# Learned estimates of DFT results for materials that may not exist (not first-principles results)

With ML-DFT (r2SCAN), we obtain for Bi₃Gd₂H₄Na₃O₆S₉ (space group Cc) an ε_inf of 5.5.

With ML-DFT (r2SCAN), we obtain for Ga₃Ni₂Y₂ (space group C2/m) an enthalpy of formation of -0.6 eV per atom.